Estimated by a model fitted to DFT

formula; space group; system; theory; result
m-HfO2; -; lutetium incorporated on the hafnium sublattice paired with copper incorporated on the hafnium sublattice; ML-estimated HSE06; pairing energy (positive means attraction) for neutral defects 1.02 eV
rutile SnO2; -; zinc incorporated on the tin sublattice paired with phosphorus incorporated on the oxygen sublattice; ML-predicted HSE06; pairing energy (positive means attraction) for neutral defects 3.91 eV
4H-SiC; P6_3mc, #186; magnesium incorporated on the silicon sublattice paired with boron incorporated on the carbon sublattice; surrogate HSE06; pairing energy (positive means attraction) for Fermi level at the conduction band minimum -1.76 eV
θ-Al2O3; C2/m, #12; native aluminum interstitial paired with boron incorporated on the aluminum sublattice; ML-HSE06; pairing energy (positive means attraction) for (B_Al-Al_i)³⁺ from B_Al⁰ + Al_i³⁺ 1.57 eV
monoclinic Ga2O3; -; tin incorporated on the gallium sublattice paired with iodine incorporated on the oxygen sublattice; ML-predicted HSE06; pairing energy (positive means attraction) for neutral defects -0.77 eV
monoclinic ZrO2; P2_1/c, #14; fluorine interstitial paired with tellurium incorporated on the oxygen sublattice; ML-HSE06; pairing energy (positive means attraction) for Fermi level at the host's own trapped hole's level 1.22 eV
Si; -; manganese interstitial paired with a substitutional phosphorus atom; ML-estimated HSE06; pairing energy (positive means attraction) for (P_Si-Mn_i)²⁺ from P_Si⁺ + Mn_i⁺ -0.32 eV
GaN; -; magnesium incorporated on the gallium sublattice paired with barium incorporated on the gallium sublattice; surrogate HSE06; pairing energy (positive means attraction) for Fermi level in the middle of the gap -0.26 eV
rutile TiO2; -; nitrogen incorporated on the oxygen sublattice paired with copper incorporated on the titanium sublattice; surrogate HSE06; pairing energy (positive means attraction) for (Cu_Ti-N_O)²⁺ from Cu_Ti²⁻ + N_O⁴⁺ 1.59 eV
α-quartz SiO2; -; yttrium incorporated on the silicon sublattice paired with tin incorporated on the silicon sublattice; ML-estimated HSE06; pairing energy (positive means attraction) for (Sn_Si-Y_Si)²⁻ from Sn_Si⁻ + Y_Si⁻ -0.99 eV
C; Fd-3m, #227; nitrogen interstitial paired with a substitutional manganese atom; estimated HSE06; pairing energy (positive means attraction) for (Mn_C-N_i)⁰ from Mn_C⁰ + N_i⁰ 3.43 eV
zinc-blende GaAs; F-43m; Lu on Ga's site next to Na on Ga's site; estimated HSE06; pairing energy (positive means attraction) for (Lu_Ga-Na_Ga)⁻ from Lu_Ga⁰ + Na_Ga⁻ 0.08 eV
bixbyite Sc2O3; -; chlorine interstitial paired with cadmium incorporated on the scandium sublattice; ML-HSE06; pairing energy (positive means attraction) for (Cd_Sc-Cl_i)⁺ from Cd_Sc⁰ + Cl_i⁺ 0.66 eV
β-Si3N4; -; strontium incorporated on the silicon sublattice paired with oxygen incorporated on the nitrogen sublattice; ML-HSE06; pairing energy (positive means attraction) for (O_N-Sr_Si)⁺ from O_N⁺ + Sr_Si⁰ 1.83 eV
alpha-SnO; P4/nmm, #129; chlorine interstitial paired with potassium incorporated on the tin sublattice; ML-HSE06; pairing energy (positive means attraction) for neutral defects 1.27 eV
hexagonal La2O3; P-3m1, #164; oxygen vacancy paired with iron incorporated on the lanthanum sublattice; estimated HSE06; pairing energy (positive means attraction) for (Fe_La-V_O)⁺ from Fe_La⁻ + V_O²⁺ 0.8 eV
wurtzite BeO; -; carbon interstitial paired with calcium incorporated on the beryllium sublattice; ML-predicted HSE06; pairing energy (positive means attraction) for (Ca_Be-C_i)⁻ from Ca_Be⁰ + C_i⁻ 1.02 eV
hafnon (HfSiO4); -; indium incorporated on the silicon sublattice paired with cadmium incorporated on the silicon sublattice; estimated HSE06; pairing energy (positive means attraction) for (Cd_Si-In_Si)⁻ from Cd_Si⁰ + In_Si⁻ 0.31 eV
AlN; -; potassium interstitial paired with carbon incorporated on the aluminum sublattice; ML-HSE06; pairing energy (positive means attraction) for (C_Al-K_i)⁴⁻ from C_Al³⁻ + K_i⁻ 3.66 eV
BN; F-43m, #216; vanadium interstitial paired with potassium incorporated on the boron sublattice; ML-HSE06; pairing energy (positive means attraction) for Fermi level in the middle of the gap 3.93 eV
Ge; -; substitutional bismuth atom paired with a substitutional barium atom; surrogate HSE06; pairing energy (positive means attraction) for (Ba_Ge-Bi_Ge)⁰ from Ba_Ge⁻ + Bi_Ge⁺ 0.66 eV
bixbyite In2O3; -; indium vacancy paired with iron incorporated on the indium sublattice; ML-HSE06; pairing energy (positive means attraction) for (Fe_In-V_In)²⁺ from Fe_In⁰ + V_In²⁺ 0.35 eV